In0.1875Ga0.8125As0.25Sb0.75/In0.4375Al0.1875Ga0.375As0.4375Sb0.5625, pseudomorphic on In0.55Ga0.45As(110) by ML-HSE06 + SOC (remark: this method failed a lab check) -> electron barrier from the first layer into the second -0.01 eV
GaAs in F-43m, As interstitial (As(i)) by ML-r2SCAN+rVV10 with HSE06 band edges (remark: further charges may be stable) -> transition level above valence band (0/-1) 0.95 eV